ML estimates for materials that may not exist.

With ML-r2SCAN meta-GGA, we obtain for a stack with a mixed oxide of uranium (75%) and lanthanum (25%) between amorphous SiO₂ and amorphous HfO₂ (remark: a learned potential made the glass; this method failed a lab check; the HfO2 is largely crystalline) a V_t shift of -0.27 V.
Calculations on amorphous SiO2/HfO2 with an oxide layer of 50% Po and 50% Zr with ML-r2SCAN meta-GGA (remark: a learned potential made the glass; this method failed a lab check; the HfO2 is largely crystalline) yield a V_t shift of -0.68 V.
With ML-r2SCAN meta-GGA, we obtain for amorphous SiO2/HfO2 with an oxide layer of 75% Ta and 25% Tl (remark: a learned potential made the glass; this method failed a lab check; the HfO2 is largely crystalline) a V_t shift of -0.45 V.
With ML-r2SCAN meta-GGA, we obtain for amorphous SiO2/HfO2 with an oxide layer of Sc (remark: a learned potential made the glass; this method failed a lab check; the HfO2 is largely crystalline) a V_t shift of -0.12 V.
With ML-r2SCAN meta-GGA, we obtain for a stack with a mixed oxide of lithium (75%) and dysprosium (25%) between amorphous SiO₂ and amorphous HfO₂ (remark: a learned potential made the glass; this method failed a lab check; the HfO2 is largely crystalline) a V_t shift of -0.76 V.
Calculations on amorphous SiO2/HfO2 with an oxide layer of 75% Sm and 25% Sr with ML-r2SCAN meta-GGA (remark: a learned potential made the glass; this method failed a lab check; the HfO2 is largely crystalline) yield a V_t shift of -0.71 V.
With ML-r2SCAN meta-GGA, we obtain for amorphous SiO2/HfO2 with an oxide layer of 75% Sm and 25% V (remark: a learned potential made the glass; this method failed a lab check; the HfO2 is largely crystalline) a V_t shift of -0.38 V.
With ML-r2SCAN meta-GGA, we obtain for a stack with a mixed oxide of aluminum (50%) and scandium (50%) between amorphous SiO₂ and amorphous HfO₂ (remark: a learned potential made the glass; this method failed a lab check; the HfO2 is largely crystalline) a V_t shift of -0.02 V.
With ML-r2SCAN meta-GGA, we obtain for a stack with a mixed oxide of calcium (75%) and gadolinium (25%) between amorphous SiO₂ and amorphous HfO₂ (remark: a learned potential made the glass; this method failed a lab check; the HfO2 is largely crystalline) a V_t shift of -0.78 V.
With ML-r2SCAN meta-GGA, we obtain for amorphous SiO2/HfO2 with an oxide layer of 50% Ge and 50% Bi (remark: a learned potential made the glass; this method failed a lab check; the HfO2 is largely crystalline) a V_t shift of -0.49 V.
With ML-r2SCAN meta-GGA, we obtain for TiO_x-inserted amorphous SiO₂/HfO₂ at a cation dose of 3.6×10¹⁴ cm⁻² (remark: a learned potential made the glass; this method failed a lab check; the HfO2 is largely crystalline) a V_t shift of -0.09 V.
Calculations on a stack with a mixed oxide of gallium (75%) and vanadium (25%) between amorphous SiO₂ and amorphous HfO₂ with ML-r2SCAN meta-GGA (remark: a learned potential made the glass; this method failed a lab check; the HfO2 is largely crystalline) yield a V_t shift of 0.08 V.
Calculations on a stack with a mixed oxide of rubidium (75%) and germanium (25%) between amorphous SiO₂ and amorphous HfO₂ with ML-r2SCAN meta-GGA (remark: a learned potential made the glass; this method failed a lab check; the HfO2 is largely crystalline) yield a V_t shift of -1.63 V.
With ML-r2SCAN meta-GGA, we obtain for GeO_x-inserted amorphous SiO₂/HfO₂ at a cation dose of 3.6×10¹⁴ cm⁻² (remark: a learned potential made the glass; this method failed a lab check; the HfO2 is largely crystalline) a V_t shift of -0.06 V.
Calculations on amorphous SiO2/HfO2 with an oxide layer of 50% Tb and 50% Sr, at 10.9×10¹⁴ cations/cm² with ML-r2SCAN meta-GGA (remark: a learned potential made the glass; this method failed a lab check; the HfO2 is largely crystalline) yield a V_t shift of -0.84 V.
Calculations on a stack with a mixed oxide of cesium (50%) and calcium (50%) between amorphous SiO₂ and amorphous HfO₂ with ML-r2SCAN meta-GGA (remark: a learned potential made the glass; this method failed a lab check; the HfO2 is largely crystalline) yield a V_t shift of -1.61 V.
With ML-r2SCAN meta-GGA, we obtain for SnO_x-inserted amorphous SiO₂/HfO₂ at a cation dose of 10.9×10¹⁴ cm⁻² (remark: a learned potential made the glass; this method failed a lab check; the HfO2 is largely crystalline) a V_t shift of -0.02 V.
With ML-r2SCAN meta-GGA, we obtain for AgO_x-inserted amorphous SiO₂/HfO₂ at a cation dose of 3.6×10¹⁴ cm⁻² (remark: a learned potential made the glass; this method failed a lab check; the HfO2 is largely crystalline) a V_t shift of -0.95 V.
With ML-r2SCAN meta-GGA, we obtain for a stack with a mixed oxide of tantalum (75%) and cesium (25%) between amorphous SiO₂ and amorphous HfO₂ (remark: a learned potential made the glass; this method failed a lab check; the HfO2 is largely crystalline) a V_t shift of -0.80 V.
Calculations on a stack with a mixed oxide of lanthanum (50%) and tin (50%) between amorphous SiO₂ and amorphous HfO₂ with ML-r2SCAN meta-GGA (remark: a learned potential made the glass; this method failed a lab check; the HfO2 is largely crystalline) yield a V_t shift of -0.37 V.
With ML-r2SCAN meta-GGA, we obtain for UO_x-inserted amorphous SiO₂/HfO₂ at a cation dose of 10.9×10¹⁴ cm⁻² (remark: a learned potential made the glass; this method failed a lab check; the HfO2 is largely crystalline) a V_t shift of -0.26 V.
With ML-r2SCAN meta-GGA, we obtain for a stack with a mixed oxide of yttrium (75%) and polonium (25%) between amorphous SiO₂ and amorphous HfO₂ (remark: a learned potential made the glass; this method failed a lab check; the HfO2 is largely crystalline) a V_t shift of -0.68 V.
With ML-r2SCAN meta-GGA, we obtain for a stack with a mixed oxide of holmium (75%) and aluminum (25%) between amorphous SiO₂ and amorphous HfO₂ (remark: a learned potential made the glass; this method failed a lab check; the HfO2 is largely crystalline) a V_t shift of -0.26 V.
Calculations on a stack with a mixed oxide of tin (50%) and samarium (50%) between amorphous SiO₂ and amorphous HfO₂ with ML-r2SCAN meta-GGA (remark: a learned potential made the glass; this method failed a lab check; the HfO2 is largely crystalline) yield a V_t shift of -0.26 V.
With ML-r2SCAN meta-GGA, we obtain for a stack with a mixed oxide of strontium (75%) and cesium (25%) between amorphous SiO₂ and amorphous HfO₂ (remark: a learned potential made the glass; this method failed a lab check; the HfO2 is largely crystalline) a V_t shift of -1.44 V.
Calculations on BO_x-inserted amorphous SiO₂/HfO₂ with ML-r2SCAN meta-GGA (remark: a learned potential made the glass; this method failed a lab check; the HfO2 is largely crystalline) yield a V_t shift of -0.14 V.
With ML-r2SCAN meta-GGA, we obtain for a stack with a mixed oxide of samarium (75%) and radium (25%) between amorphous SiO₂ and amorphous HfO₂ (remark: a learned potential made the glass; this method failed a lab check; the HfO2 is largely crystalline) a V_t shift of -0.70 V.
With ML-r2SCAN meta-GGA, we obtain for a stack with a mixed oxide of tantalum (75%) and calcium (25%) between amorphous SiO₂ and amorphous HfO₂ (remark: a learned potential made the glass; this method failed a lab check; the HfO2 is largely crystalline) a V_t shift of -0.32 V.
With ML-r2SCAN meta-GGA, we obtain for a stack with a mixed oxide of gadolinium (75%) and niobium (25%) between amorphous SiO₂ and amorphous HfO₂ (remark: a learned potential made the glass; this method failed a lab check; the HfO2 is largely crystalline) a V_t shift of -0.30 V.
With ML-r2SCAN meta-GGA, we obtain for a stack with a mixed oxide of tellurium (75%) and cerium (25%) between amorphous SiO₂ and amorphous HfO₂ (remark: a learned potential made the glass; this method failed a lab check; the HfO2 is largely crystalline) a V_t shift of -0.74 V.
With ML-r2SCAN meta-GGA, we obtain for a stack with a mixed oxide of polonium (75%) and europium (25%) between amorphous SiO₂ and amorphous HfO₂ (remark: a learned potential made the glass; this method failed a lab check; the HfO2 is largely crystalline) a V_t shift of -0.82 V.
With ML-r2SCAN meta-GGA, we obtain for amorphous SiO2/HfO2 with an oxide layer of Bi, at 3.6×10¹⁴ cations/cm² (remark: a learned potential made the glass; this method failed a lab check; the HfO2 is largely crystalline) a V_t shift of -0.72 V.